a-Si25.4Ta8.9O51.3N14.5 was studied in ML-HSE (remark: a learned potential made the glass), where its predicted gap with tail states equals 3.51 eV.